Q: What does ML-DFT-r2SCAN give for CaB4Se7 [Pmn21] (remark: without LO-TO splitting)?
A: The maximum zone-center phonon frequency (no LO-TO splitting) is 687 cm^-1.

Q: What does ML-DFT-r2SCAN give for SrSc2GeO6 [C2/c] (remark: without LO-TO splitting)?
A: The maximum zone-center phonon frequency (no LO-TO splitting) is 813 cm^-1.

Task: estimate the ML-DFT-r2SCAN result for LiBa$_{3}$TeF$_{5}$ [P4/nmm] (remark: without LO-TO splitting).
Answer: maximum zone-center phonon frequency (no LO-TO splitting) 386 cm^-1

Q: What does ML-r2SCAN+rVV10 give for Ba$_{8}$As$_{3}$PO$_{2}$ [P31c] (remark: without LO-TO splitting)?
A: The maximum zone-center phonon frequency (no LO-TO splitting) is 325 cm^-1.